Q: What is the ML-estimated ΔH_f of BiS0.28Se0.72I (space group Pnma)?
A: -0.42 eV/at..
Q: What is the ML-estimated ΔH_f of TlAg9Te4.3S0.7 (space group R-3c)?
A: -0.09 eV/at..